* Se26H30Cl2F2N4O2Pd [P-1]: ML-r²SCAN+rVV10 hole mass 7 m_e
* Ho₄Zr₃NbAgO₁₅ [R3̄], neutral O vacancy, O-rich regime: ML-DFT-r2SCAN defect formation energy 4.8 eV
* Hf₃UO₄ [Pm3̄m]: ML-DFT-PBEsol phonon-limited resistivity at 300 K 29 μΩ cm
* β-(Al₀.₃₇₅Ga₀.₆₂₅)₂O₃/β-(In₀.₁₂₅Ga₀.₈₇₅)₂O₃, strained to β-In₀.₂₅Ga₁.₇₅O₃ (2̄01): an ML model of a dielectric-dependent hybrid + SOC (remark: this method failed a lab check) hole barrier from the first layer into the second -0.1 eV
* In₀.₁₂₅Al₀.₁₂₅Ga₀.₇₅As/InAs, strained to In₀.₆₂₅Ga₀.₃₇₅P (001): ML-HSE06 + SOC (remark: this method failed a lab check) electron barrier from the first layer into the second -0.5 eV
* ScBC [Cmcm], (041) surface: ML-RPBE adsorption energy of HCOO by RPBE -2.7 eV
* film of orthorhombic AlTaO₄(010) on tetragonal CuAlS₂(101): ML-r²SCAN+rVV10 with HSE06 band edges valence offset (film less substrate) -2.8 eV
* Si₂₀.₆Ge₇.₆B₆.₂O₆₅.₆ glass: ML-r²SCAN+rVV10 (remark: a learned potential made the glass) formation energy -2.6 eV/atom
* WMoTe₂Se₂ [P6̄m2], Br-for-Se substitution: ML-r²SCAN+rVV10 with HSE06 band edges (remark: further charges may be stable) transition level above valence band (0/-1) 1.3 eV
* double-layer Ca₂La₂S₅: ML-r²SCAN+rVV10 (remark: this method failed a lab check) work of separation 0.35 J/m²
* C₉H₇RbO₇ (101) [P1̄], from the bulk band edges: ML-r²SCAN+rVV10 ionization energy 6.2 eV
* MgS₂O₅ (100) [Pbcn], from the bulk band edges: ML-DFT-HSE06 ionization energy 8.0 eV